Estimates, from a fitted model

For each compound: ML-estimated band gap energy [eV]; ML-estimated shear modulus [GPa]; ML-estimated hardness [gigapascals]; ML-estimated volume per atom [Å³]
MgLa₁.₆Nd₀.₄O₄: 5.14 75 7.3 13.6
KZn₂BCl₁.₉₇Br₀.₀₃O₃: 6.39 13.6 2.7 21
POCl: 4.92 7.0 1.2 23
NaGdGeSe₃: 1.86 19.6 1.9 26
Rb₀.₁₂Cs₁.₈₈NaFeCl₆: 2.26 10.1 1.2 28
BaLi₀.₀₅Ag₁.₉₅GeSe₄: 1.56 15.1 1.6 26
Na₂Zn(SiS₃)₂ (space group #9): 3.75 14.8 2.3 22
LaMnAs₀.₉₅Fe₀.₀₅Se: 0.82 28.1 2.7 24
Ga₄GeSe₇: 2.48 20.0 3.3 25
Ba(LiS)₂: 3.79 31.1 1.9 21
Ba3Fe(BO3)3: 2.63 39.1 6.2 13.2
SrAg₂SnSe₄: 1.23 14.3 1.3 27
Hf₀.₄₆Ti₀.₅₄Se₂: 0.28 23.6 1.5 23
Mg₂NbHO₅: 4.46 68 8 10.2
GeO: 1.97 32.5 3.5 15.0
Si0.95Ge0.05O2: 8.18 43.3 11 12.9